Surrogate-model predictions

Compound; Space group; Case; Theory; Remark; Result
SiC; P63mc; magnesium hopping via vacancies, 4H, on C's site, paired with a vacancy of C, charge -4; estimated r2SCAN; -; diffusion barrier 4.04 eV
InGaZnO4; P2/m; single Ag atom replacing Zn adjacent to W on the In sublattice, an ordered alloy; ML-estimated HSE06; -; association energy for Ag_Zn(-1) + W_In(+1) → Ag_Zn–W_In(0) 0.39 eV
θ-Al2O3; -; As on O's site next to Ta on Al's site; ML-estimated HSE06; -; binding energy when E_F lies at mid-gap 2.16 eV
diamond; -; 1NN complex of H at an interstitial site with a single F interstitial; ML-estimated HSE06; -; binding energy in the neutral charge state 4.17 eV
diamond cubic Si; Fd-3m; nearest-neighbor pair of Sb on the Si site and substitutional Mg on the Si sublattice; estimated HSE06; -; energy released by the reaction Mg_Si(0) + Sb_Si(+1) → Mg_Si–Sb_Si(+1) 0.68 eV
bixbyite Y2O3; -; 1NN complex of Ga on the Y sublattice with the O vacancy; ML-predicted HSE06; -; association energy for Ga_Y(-2) + v_O(0) → Ga_Y–v_O(-2) 1.11 eV
BN; F-43m; C replacing a B atom paired with Mg substituting for B; ML-predicted HSE06; -; binding energy (positive if they attract) (Fermi level at the valence band's top) 0.6 eV
tetragonal SrTiO3; I4/mcm; Al substituting for Ti paired with a Si_Ti substitution; ML-predicted HSE06; -; reaction energy gain for Al_Ti(+1) + Si_Ti(0) → Al_Ti–Si_Ti(+1) 0.21 eV
AlAs; -; interstitially diffusing F carrying total charge +1, zinc-blende; ML-predicted HSE06; -; long-range migration barrier 1.82 eV
zinc-blende ZnTe; -; Ag_Zn-Nb_Zn pair; estimated HSE06; shallow levels aren't counted; +1/0 ionization level above the VBM 0.03 eV
alpha-GaN; -; first-neighbour pair formed by Ge occupying one Ga site and Ta occupying one Ga site; ML-HSE06; -; binding energy associated with Ge_Ga(+1) + Ta_Ga(+1) → Ge_Ga–Ta_Ga(+2) -0.38 eV
rhombohedral LaAlO3; -; substitutional P on the Al sublattice beside Nb substituting for La; ML-predicted HSE06; -; binding energy with the Fermi level at the conduction band's bottom 0.66 eV
zinc-blende GaAs; -; substitutional W on the Ga site paired with the Li interstitial at nearest-neighbour distance; estimated HSE06; -; binding energy (positive if they attract) (Fermi level at mid-gap) -0.14 eV
HfZrO4; Pc; C interstitial beside La replacing a Hf atom, an ordered alloy; surrogate HSE06; shallow levels aren't counted; +3/0 level relative to the VBM 3.18 eV
A-type La2O3; -; In at a site normally held by La adjacent to S occupying one O site; ML-estimated HSE06; shallow levels aren't counted; 0/-2 charge-state transition energy above the VBM 4.74 eV
monoclinic ZrO2; -; Mg_Zr-N_i pair; ML-predicted HSE06; -; E_B (neutral) 3.7 eV